Estimated by a model fitted to DFT

{"formula": "3C-SiC", "case": "Ru interstitial [0]", "xc": "estimated HSE06", "energy barrier for diffusion (excluding formation) [eV]": 2.33}
{"formula": "ferroelectric orthorhombic HfO2", "case": "substitutional W on the Hf sublattice paired with W substituting for Hf", "xc": "surrogate HSE06", "binding energy when E_F lies at the conduction band's bottom [eV]": -2.06}